Estimates for ideal, clean interfaces

ML-estimated r²SCAN+rVV10 run on P6_222 NbGe2(0001)/P6_3/mmc Zr3Al3C5(0001) interface finished: work of separation = 2.66 J/m²
ML-estimated r²SCAN+rVV10 run on P4/mbm Nb3Si2(110) on P63/m Nb3Se4(10-10) finished: work of separation = 2.12 J/m²
ML-estimated r²SCAN+rVV10 run on Fddd Ag2SeO4(001)/Fd-3m ZnGa2O4(111) interface finished: work of separation = 1.57 J/m²
ML-estimated r²SCAN+rVV10 run on Fddd TiSi2(001)/Fm-3m NaH(100) interface (remark: this method failed a lab check: work of separation) finished: work of separation = 0.79 J/m²
ML-estimated r²SCAN+rVV10 run on Cmce P(010)/C2/m Ga4GeO8(20-1) interface finished: work of separation = 0.26 J/m²
ML-estimated r²SCAN+rVV10 run on I4/mcm Ni2B(110)/P2/c InNbO4(010) interface (remark: this method failed a lab check: work of separation) finished: work of separation = 1.87 J/m²
ML-estimated r²SCAN+rVV10 run on P4/mmm FePd(101)/P4_2/mnm MgSb2O6(101) interface (remark: this method failed a lab check: work of separation) finished: work of separation = 1.93 J/m²
ML-estimated r²SCAN+rVV10 run on P6_3/mmc Cd(0001)/Pm-3m ErMg(110) interface finished: work of separation = 1.79 J/m²
ML-estimated r²SCAN+rVV10 run on P4/mmm FePt(101)/Fd-3m LuIr2(111) interface finished: work of separation = 4.17 J/m²
ML-estimated r²SCAN+rVV10 run on Fm-3m LaBi(100)/Fm-3m ScSb(100) interface finished: work of separation = 0.72 J/m²
ML-estimated r²SCAN+rVV10 run on Pm-3m Cu3Au(100) on Fm-3m BaO(100) (remark: this method failed a lab check: work of separation) finished: work of separation = 1 J/m²
ML-estimated r²SCAN+rVV10 run on I4/mmm Gd2BiO2(001) on Fm-3m TiN(100) finished: work of separation = 2.03 J/m²